Estimates from a network trained on simulations:

With ML-r²SCAN with HSE06 band edges, we obtain for the Zr2Rh/germanium(100) metal-semiconductor junction (remark: this method failed a lab check) an n-type Schottky barrier of 0.4 eV.

Calculations on the niobium dihydride/diamond(111) metal-semiconductor junction with ML-r²SCAN with HSE06 band edges (remark: this method failed a lab check) yield an n-type Schottky barrier of 4.4 eV.

With ML-r²SCAN with HSE06 band edges, we obtain for CaAu5 on F-terminated diamond(110) (remark: this method failed a lab check) an n-type Schottky barrier of 0.7 eV.

With ML-r²SCAN with HSE06 band edges, we obtain for the NbGa3/germanium(100) metal-semiconductor junction (remark: this method failed a lab check) an n-type Schottky barrier of 0.5 eV.

With ML-r²SCAN with HSE06 band edges, we obtain for the La3In/3C-SiC(110) metal-semiconductor junction (remark: this method failed a lab check) an n-type Schottky barrier of 0.7 eV.

With ML-r²SCAN with HSE06 band edges, we obtain for TaPd2 on Si(001) (remark: this method failed a lab check) an n-type Schottky barrier of 0.6 eV.

With ML-r²SCAN with HSE06 band edges, we obtain for the RhSb/AlGaAs2(001) metal-semiconductor junction (remark: this method failed a lab check) an n-type Schottky barrier of 1.0 eV.

Calculations on the tantalum/gallium nitride (000-1) metal-semiconductor junction with ML-r²SCAN with HSE06 band edges (remark: this method failed a lab check) yield an n-type Schottky barrier of 0.7 eV.

Calculations on the dicobalt boride/O-terminated diamond(100) metal-semiconductor junction with ML-r²SCAN with HSE06 band edges (remark: this method failed a lab check) yield an n-type Schottky barrier of 3.0 eV.

Calculations on the calcium/gallium nitride (10-10) metal-semiconductor junction with ML-r²SCAN with HSE06 band edges (remark: this method failed a lab check) yield an n-type Schottky barrier of 1.1 eV.

Calculations on Pt3Pb on AlGaAs2(110) with ML-r²SCAN with HSE06 band edges (remark: this method failed a lab check) yield an n-type Schottky barrier of 1.0 eV.

With ML-r²SCAN with HSE06 band edges, we obtain for the HfRu/α-Ga2O3(0001) metal-semiconductor junction (remark: this method failed a lab check) an n-type Schottky barrier of 0.2 eV.

Calculations on the Hf2Cu/gallium arsenide (100) metal-semiconductor junction with ML-r²SCAN with HSE06 band edges (remark: this method failed a lab check) yield an n-type Schottky barrier of 0.4 eV.

Calculations on Ir2Si on AlGaN2(0001) with ML-r²SCAN with HSE06 band edges (remark: this method failed a lab check) yield an n-type Schottky barrier of 2.1 eV.

With ML-r²SCAN with HSE06 band edges, we obtain for the PdCu3/InAlP2(110) metal-semiconductor junction (remark: this method failed a lab check) an n-type Schottky barrier of 1.1 eV.

With ML-r²SCAN with HSE06 band edges, we obtain for Mo3Si on H-terminated diamond(110) (remark: this method failed a lab check) an n-type Schottky barrier of 4.9 eV.

Calculations on the dinickel phosphide/AlGaAs2(110) metal-semiconductor junction with ML-r²SCAN with HSE06 band edges (remark: this method failed a lab check) yield an n-type Schottky barrier of 0.9 eV.

Calculations on the Ta3Sn/gallium nitride (10-10) metal-semiconductor junction with ML-r²SCAN with HSE06 band edges (remark: this method failed a lab check) yield an n-type Schottky barrier of 0.8 eV.

With ML-r²SCAN with HSE06 band edges, we obtain for MgY on Ge(001) (remark: this method failed a lab check) an n-type Schottky barrier of 0.3 eV.

Calculations on NbZn3 on β-Ga2O3(010) with ML-r²SCAN with HSE06 band edges (remark: this method failed a lab check) yield an n-type Schottky barrier of 0.7 eV.

Calculations on the NbGa3/α-Ga2O3(0001) metal-semiconductor junction with ML-r²SCAN with HSE06 band edges (remark: this method failed a lab check) yield an n-type Schottky barrier of 1.0 eV.

With ML-r²SCAN with HSE06 band edges, we obtain for Hf5Si3 on CdSe(000-1) (remark: this method failed a lab check) an n-type Schottky barrier of 0.0 eV.

Calculations on the PtCoO2/zinc sulfide (110) metal-semiconductor junction with ML-r²SCAN with HSE06 band edges (remark: this method failed a lab check) yield an n-type Schottky barrier of 2.1 eV.

With ML-r²SCAN with HSE06 band edges, we obtain for Pt on F-terminated diamond(110) (remark: this method failed a lab check) an n-type Schottky barrier of 1.7 eV.

With ML-r²SCAN with HSE06 band edges, we obtain for the ZrCr2/gallium antimonide (110) metal-semiconductor junction (remark: this method failed a lab check) an n-type Schottky barrier of 0.3 eV.

With ML-r²SCAN with HSE06 band edges, we obtain for the ZrGa2/zinc oxide (000-1) metal-semiconductor junction (remark: this method failed a lab check) an n-type Schottky barrier of 0.1 eV.

Calculations on the LaIr2/AlGaN2(0001) metal-semiconductor junction with ML-r²SCAN with HSE06 band edges (remark: this method failed a lab check) yield an n-type Schottky barrier of 1.2 eV.

Calculations on the tantalum diboride/N-terminated diamond(100) metal-semiconductor junction with ML-r²SCAN with HSE06 band edges (remark: this method failed a lab check) yield an n-type Schottky barrier of 3.4 eV.

With ML-r²SCAN with HSE06 band edges, we obtain for Ca5Au3 on ZnO(000-1) (remark: this method failed a lab check) an n-type Schottky barrier of -0.1 eV.

With ML-r²SCAN with HSE06 band edges, we obtain for the Ta3Au/silicon(100) metal-semiconductor junction (remark: this method failed a lab check) an n-type Schottky barrier of 0.4 eV.

With ML-r²SCAN with HSE06 band edges, we obtain for Sc3RuC4 on GaAs(110) (remark: this method failed a lab check) an n-type Schottky barrier of 0.4 eV.

With ML-r²SCAN with HSE06 band edges, we obtain for the TaPd2/c-BN(110) metal-semiconductor junction (remark: this method failed a lab check) an n-type Schottky barrier of 3.0 eV.